{"formula": "Al0.3125In0.6875P/Al0.9375Ga0.0625As0.0625P0.9375 heterostructure, coherently strained to (001)-oriented InP", "xc": "ML-HSE06 with spin–orbit coupling", "remark": "this method failed a lab check", "valence band lineup (In0.6875Al0.3125P measured from Al0.9375Ga0.0625As0.0625P0.9375) [eV]": 0.02}